Estimated by a model fitted to DFT

Calculations on Br on As's site next to Cu on Al's site in zinc-blende AlAs (F-43m) with surrogate DFT-HSE06 yield an E_bind (> 0 is attractive) for Br_As•• + Cu_Al′′ ⇌ (Br_As–Cu_Al)× of 2 eV.
With ML-predicted DFT-HSE06, we obtain for Si on Ga's site next to a vacancy of Ga in wurtzite GaN (P63mc) (remark: shallow levels aren't counted) a (0/-1) acceptor level above the valence band of 1.49 eV.
Calculations on Cl on O's site next to In on Zr's site in monoclinic ZrO2 (P21/c) with surrogate DFT-HSE06 yield an E_bind (> 0 is attractive) for neutral pair from neutral constituents of 5.14 eV.
With estimated DFT-HSE06, we obtain for the W–Si complex (W_Hf–Si_O) in baddeleyite-type hafnium dioxide an E_bind (> 0 is attractive) for Si_O′′ + W_Hf′ + e⁻ ⇌ (Si_O–W_Hf)′′′′ of 0.95 eV.
Calculations on Na on Si's site next to interstitial H in α-quartz SiO2 (P3221) with ML-predicted DFT-HSE06 (remark: shallow levels aren't counted) yield a (-1/-2) double acceptor level above the valence band of 3.63 eV.
Calculations on Ba_i diffusion in corundum aluminium oxide (2+ charge state) with ML-DFT-r2SCAN yield a migration barrier of 3.47 eV.
Calculations on the vacancy–Ti complex (v_W–Ti_W) in 2H-tungsten disulphide (#194) with estimated DFT-HSE06 (remark: shallow levels aren't counted) yield a (-2/-3) triple acceptor level above the valence band of 1.34 eV.
With ML-predicted DFT-HSE06, we obtain for the Re–Re complex (Re_Si–Re_Si) in β-trisilicon tetranitride (#176) an E_bind (> 0 is attractive) for Re_Si′ + Re_Si′ ⇌ (Re_Si–Re_Si)′′ of 0.96 eV.
With surrogate DFT-HSE06, we obtain for a substitutional vanadium atom next to a substitutional B atom in diamond-cubic germanium (#227) an E_bind (> 0 is attractive) for B_Ge′ + vanadium_Ge′ ⇌ (B_Ge–vanadium_Ge)′′ of -0.25 eV.
With ML-DFT-HSE06, we obtain for the As–Ag complex (As_N–Ag_Al) in w-aluminium nitride an E_bind (> 0 is attractive) for Ag_Al′ + As_N× ⇌ (Ag_Al–As_N)′ of 1.23 eV.
Calculations on Si-site vanadium next to C-site Pd in 4H-carborundum with ML-predicted DFT-HSE06 yield an E_bind (> 0 is attractive) for neutral pair from neutral constituents of 1.52 eV.
With ML-predicted DFT-HSE06, we obtain for the Te–Ag complex (Te_As–Ag_Ga) in cubic gallium(III) arsenide an E_bind (> 0 is attractive) for neutral pair from neutral constituents of 1.7 eV.
With surrogate DFT-HSE06, we obtain for the Re–Be complex (Re_Hf–Be_Zr) in ordered Hf0.5Zr0.5O2 (#7) (alloy in an ordered configuration) an E_bind (> 0 is attractive) for Be_Zr× + Re_Hf••• ⇌ (Be_Zr–Re_Hf)••• of 0.65 eV.
With ML-estimated DFT-HSE06, we obtain for the F–Al complex (F_Si–Al_Si) in c-elemental silicon an E_bind (> 0 is attractive) for Al_Si′ + F_Si× ⇌ (Al_Si–F_Si)′ of 1.5 eV.
Calculations on the Sc–Al complex (Sc_In–Al_In) in c-indium sesquioxide with ML-DFT-HSE06 yield an E_bind (> 0 is attractive) for Al_In• + Sc_In× ⇌ (Al_In–Sc_In)• of 0.15 eV.
Calculations on the Al–Ag complex (Al_Y–Ag_Y) in cubic yttrium(III) oxide (#206) with surrogate DFT-HSE06 (remark: shallow levels aren't counted) yield a (+1/0) donor level below the conduction band of 4.68 eV.
Calculations on the Li–Mo complex (Li_i–Mo_Ga) in β-gallia (#12) with ML-estimated DFT-HSE06 yield an E_bind (> 0 is attractive) for Mo_Ga× + Li_i• ⇌ (Mo_Ga–Li_i)• of 0.08 eV.
Calculations on Fe_i diffusion in cuprite dicopper oxide (neutral charge state) with ML-DFT-r2SCAN yield a migration barrier of 0.51 eV.
With ML-estimated DFT-HSE06, we obtain for the N–Ga complex (N_i–Ga_Zn) in wurtzite zinc(II) oxide (#186) an E_bind (> 0 is attractive) for Ga_Zn• + N_i× ⇌ (Ga_Zn–N_i)• of 0.13 eV.
With ML-DFT-HSE06, we obtain for the S–Al complex (S_O–Al_Si) in sinoite (disilicon dinitride oxide) (remark: shallow levels aren't counted) a (+1/0) donor level above the valence band of 1.23 eV.
With estimated DFT-HSE06, we obtain for the Y–In complex (Y_Ti–In_Ti) in tetragonal strontium titanium oxide an E_bind (> 0 is attractive) for neutral pair from neutral constituents of 0 eV.
Calculations on the Ga–As complex (Ga_Ti–As_O) in rutile titania (#136) with surrogate DFT-HSE06 yield an E_bind (> 0 is attractive) for neutral pair from neutral constituents of 2.2 eV.
With ML-estimated DFT-HSE06, we obtain for the S–Mo complex (S_O–Mo_Sc) in cubic scandium(III) oxide (#206) an E_bind (> 0 is attractive) for neutral pair from neutral constituents of 0.76 eV.
Calculations on Re migration by the interstitial mechanism in GaSb (F-43m) (zinc-blende, charge +1) with ML-predicted DFT-HSE06 yield a migration barrier of 0.83 eV.
Calculations on O on P's site next to interstitial F in zinc-blende GaP (F-43m) with ML-estimated DFT-HSE06 yield an E_bind (> 0 is attractive) for O_P• + F_i′ ⇌ (O_P–F_i)× of 1.6 eV.
Calculations on the vacancy–Sb complex (v_Ga–Sb_In) in indium gallium zinc oxide (#10) (alloy in an ordered configuration) with ML-predicted DFT-HSE06 (remark: shallow levels aren't counted) yield a (+2/0) transition level above the valence band of 1.01 eV.
With ML-DFT-r2SCAN, we obtain for Sn_i diffusion in hexagonal lanthanum(III) oxide (2+ charge state) a migration barrier of 1.23 eV.